formula & space group & case & theory & remark & result \\
\hline
bcc niobium & - & single yttrium impurity atom & ML-DFT-r2SCAN & - & impurity solution energy relative to its pure element 1.5 eV \\
Cu3Au(111) on MoN(10−11) (δ-MoN structure) & - & - & ML-r2SCAN+rVV10 & this method failed a lab check & W$_{sep}$ 2.7 J/m² \\
Sb2PSe2 & C2/m & (10-1) surface, from the bulk band edges & ML-DFT-HSE06 & - & IP 4.9 eV \\
CsSc$_{5}$S$_{8}$ & C2/m & - & ML-DFT-HSE06 & - & predicted band gap 2.5 eV \\
SrSnO$_{2}$(010) surface & Pmmn & from the bulk band edges & ML-DFT-HSE06 & - & IP 5.2 eV \\
Co$_{4}$Ni$_{3}$Ir$_{9}$Ru$_{8}$ & Amm2 & - & ML-DFT-r2SCAN & - & plasma frequency 3.4 eV \\
Mo$_{2}$GaC(0001) (P6$_{3}$/mmc) on top of Al$_{2}$O$_{3}$(01$\bar{1}$2) (R$\bar{3}$c) & - & - & ML-r2SCAN+rVV10 with HSE06 band edges & this method failed a lab check & electron injection barrier 3.7 eV \\
Cs2AgScBr6 & Fm-3m & - & ML-r2SCAN+rVV10 & - & hole effective mass 1.0 m₀ \\
CaCdTe$_{2}$ & Pna2$_{1}$ & - & ML-r2SCAN+rVV10 & - & G 6 GPa \\
SrMg$_{2}$Cd$_{9}$ & I4$_{1}$/amd & - & ML-r2SCAN+rVV10 & - & ΔH$_{f}$ -0.2 eV/atom \\
glassy SnO$_{2}$-ZrO$_{2}$-TiO$_{2}$-SiO$_{2}$ (34 mol% ZrO$_{2}$, 19 mol% TiO$_{2}$ and 9 mol% SiO$_{2}$, balance SnO$_{2}$) & - & - & ML-r2SCAN+rVV10 & a learned potential made the glass & per-atom formation energy -2.8 eV/atom \\
Ag$_{0.5}$K$_{0.5}$TaO$_{3}$/NaTaO$_{3}$ heterostructure (substrate: LaScO$_{3}$(001)) & - & - & an ML model of a dielectric-dependent hybrid+SOC & this method failed a lab check & conduction band offset (second layer relative to the first layer) 0.2 eV \\
CrNb$_{2}$S$_{6}$(001) surface & C2/m & - & ML-RPBE & - & γ$_{surf}$ 0.0 J/m² \\
Pnma Ni2Si(101) on I41/amd ScVO4(101) & - & - & ML-r2SCAN+rVV10 with HSE06 band edges & this method failed a lab check & electron injection barrier 0.5 eV \\
a-SiO$_{2}$/a-HfO$_{2}$ heterostructure with a ternary oxide interlayer of 75 cation% Nd and 25 cation% Hg & - & - & ML-DFT-r2SCAN & a learned potential made the glass; this method failed a lab check; the HfO2 is largely crystalline & threshold voltage shift -0.76 V \\
SiC(110) (zinc blende structure)/Pd(111) interface & - & - & ML-r2SCAN+rVV10 with HSE06 band edges & - & electron injection barrier 0.9 eV \\